Surrogate-model predictions

formula, space group, case, theory, remark, result
ferroelectric orthorhombic HfO2, -, Lu on Hf's site next to a vacancy of Hf, ML-HSE06, shallow levels aren't counted, energy of the -2/-3 transition below the conduction band bottom 4.06 eV
β-Ga2O3, -, C at a site normally held by O paired with the Na interstitial at nearest-neighbour distance, estimated HSE06, shallow levels aren't counted, distance of the +3/+1 level below the conduction band 2.22 eV
wurtzite AlN, -, Sr_Al-H_i pair, estimated HSE06, shallow levels aren't counted, CBM-referenced depth of ε(+1/0) 4.96 eV
α-quartz SiO2, P3221, complex of an interstitial N atom and a single Ge atom replacing Si at nearest-neighbour separation, ML-estimated HSE06, shallow levels aren't counted, depth of the +2/+1 level below the CBM 7.04 eV